Please note that all values here are machine-learned estimates of the indicated method's results, not actual calculations or measurements. Some random noise has been added.

The table lists the estimated r2SCAN best-site segregation energy (interface minus semiconductor interior) for substitutional B at the interface between a-HfSiO4 and Si (001) (remark: an idealized interface; a learned potential made the glass) as -0.42 eV.
In the case of a vacancy–arsenic defect pair (V_{Si}–As_{Ge}) in zinc-blende SiGe (an ordered alloy), the E_bind (neutral defects, energy cost of separating the pair) from estimated HSE06 is 1.8 eV.
Going by estimated HSE06, the binding energy (positive if they attract) (between neutral defects) for the (Be_Ge–Sn_Ge) defect complex in zinc-blende GeSi (compositionally ordered alloy) should be 0.2 eV.
In the estimated r2SCAN+rVV10 description of Cr (110) on NiGe (210) with Cl impurities at 4.0e14 cm⁻² trapped beneath the film (remark: this method has passed no lab check, and failed one on pairs that react), the relaxed separation work (lower of the values for leaving the impurity on the film or on the substrate) is about 1.2 J/m2.
The estimated HSE06 data give the association energy for neutral pair from neutral constituents (energy cost of separating the pair) for a complex of a Zn vacancy defect and the H interstitial in zinc telluride (ZnTe) as 2.83 eV.
The binding energy of the complex for neutral defects (positive if bound) for a nearest-neighbor Zr_Ge–Hf_Si pair in zinc-blende GeSi (F-43m, #216, an ordered alloy), according to estimated HSE06, is 2.2 eV.
Entry for the Al (001)/VN (001) boundary decorated with Al at a dose of 8.0e14 cm^-2 (remark: this method has passed no lab check, and failed one on pairs that react): estimated r2SCAN+rVV10 relaxed separation work = 1.68 J/m2.
The short answer is that the estimated HSE06 binding energy (positive if they attract) (between neutral defects) for In on Ge's site next to interstitial Ni in zinc-blende SiGe (F-43m, an ordered alloy) is 0.9 eV.
As for Pt on Si's site next to Sn on Si's site in beta-Si3N4 (P63/m), the binding energy E_b for neutral defects (positive if bound) with estimated HSE06 comes out at about 1.0 eV.
